Surrogate-model predictions for materials that may not exist:

Compound & Space group & Case & Theory & Remark & Result \\
\hline
Si3Ge21Te8 & Cmcm & (221) surface & ML-r²SCAN & - & electron work function 4.69 eV \\
ZrSe3 monolayer contacted by ZrSiS & - & - & ML-r2SCAN+rVV10 with HSE06 band edges & this method failed a lab check & n-SBH 0.39 eV \\